Machine-learning estimates, not calculations

[surrogate r2SCAN+rVV10] F-43m InAs(110) with an I4/mmm Ba2ZrO4(001) overlayer: separation work = 0.6 J/m2
[surrogate r2SCAN+rVV10] Pm-3m VRh3(111) with a Cmcm CrB(021) overlayer: separation work = 5.63 J/m2
[surrogate r2SCAN+rVV10] P63/mmc CuS(0001) on I41/amd NbBO4(100) (remark: this method failed a lab check: work of separation): separation work = 0.65 J/m2
[surrogate r2SCAN+rVV10] Fm-3m Co(111) on R-3m Bi4Te3(01-15) (remark: this method failed a lab check: work of separation): separation work = 1.75 J/m2
[surrogate r2SCAN+rVV10] Fd-3m Bi2Ir2O7(111) on Immm Rb2PtS2(011) (remark: this method failed a lab check: work of separation): separation work = 0.8 J/m2
[surrogate r2SCAN+rVV10] P6_3/mmc Hf3Al3C5(0001) with a P4/mmm TaRu(111) overlayer: separation work = 3.65 J/m2
[surrogate r2SCAN+rVV10] Fd-3m Lu2Ti2O7(110) with a Fm-3m Pb(110) overlayer (remark: this method failed a lab check: work of separation): separation work = 0.56 J/m2
[surrogate r2SCAN+rVV10] Pm-3m FeCo(110) with a Fm-3m Th(100) overlayer: separation work = 3.68 J/m2
[surrogate r2SCAN+rVV10] P4/mbm Mo3B2(100) with a Pm-3m ZrRu(110) overlayer: separation work = 4.63 J/m2
[surrogate r2SCAN+rVV10] P6_3/mmc LiO(11-20) with a Pm-3n Nb3Sn(110) overlayer (remark: this method failed a lab check: work of separation): separation work = 6.82 J/m2
[surrogate r2SCAN+rVV10] C2/m ZnV2O6(001) with a Fm-3m KCl(100) overlayer: separation work = 0.27 J/m2
[surrogate r2SCAN+rVV10] F-43m InP(100) on C2/c ZrMo2O8(001): separation work = 0.49 J/m2
[surrogate r2SCAN+rVV10] P-6m2 NbN(10-10) with an I4/mcm Zr2Ni(211) overlayer: separation work = 4.06 J/m2
[surrogate r2SCAN+rVV10] NiAl(110) bonded to C-terminated Ti3AlC(001) (remark: this method has passed no lab check, and failed one on pairs that react): ideal work of separation (W_sep) = 2.88 J/m2
[surrogate r2SCAN+rVV10] Fm-3m Co2MnGe(110) with a P6_3/mmc Zr(0001) overlayer: separation work = 4.26 J/m2
[surrogate r2SCAN+rVV10] Fdd2 Ba3P4(010) on R-3m RbLaO2(0001): separation work = 0.25 J/m2
[surrogate r2SCAN+rVV10] R-3 MgPdF6(0001) on Pnnm FeP2(010): separation work = 3.34 J/m2
[surrogate r2SCAN+rVV10] Fm-3m Pt(100) on P63/mmc PdTe(10-11): separation work = 2.6 J/m2
[surrogate r2SCAN+rVV10] P6_322 Ni3N(0001) with a Pm-3n Mo3Ge(111) overlayer: separation work = 4.39 J/m2
[surrogate r2SCAN+rVV10] P63/mmc NiAs(10-11) on F-43m ZrCoBi(100) (remark: this method failed a lab check: work of separation): separation work = 2.41 J/m2
[surrogate r2SCAN+rVV10] P-6m2 MoP(0001) with a Pm-3m ZrRh3(100) overlayer: separation work = 5.52 J/m2
[surrogate r2SCAN+rVV10] Cmcm CaAg(001) on Fd-3m TiW(110) [bcc (110)]: separation work = 2.22 J/m2
[surrogate r2SCAN+rVV10] Fm-3m BaF2(111) with a Pm-3m NbIr3(111) overlayer (remark: this method failed a lab check: work of separation): separation work = 0.83 J/m2
[surrogate r2SCAN+rVV10] Ti(0001) on MoB2(01−12) (rhombohedral MoB2 structure) (remark: this method has passed no lab check, and failed one on pairs that react): ideal work of separation (W_sep) = 5.95 J/m2